Sr3SiO5(110)/Lu2SiO5(11-1) interface / ML-r2SCAN+rVV10 (remark: this method failed a lab check) / work of separation: 1.64 J/m²
Rb2AlB2H4F7 (space group P4/mmm) / ML-DFT-r2SCAN / energy of formation: -2.35 eV per atom
In0.3125Al0.1875Ga0.5Sb/GaP1−xSbx (x = 0.75) heterojunction grown on InP(001) / ML-HSE06 + SOC (remark: this method failed a lab check) / hole barrier from the first layer into the second: 0.34 eV
interface between Ni(001) and LiYF4(101) / ML-r2SCAN+rVV10 with HSE06 band edges / electron barrier: 4.10 eV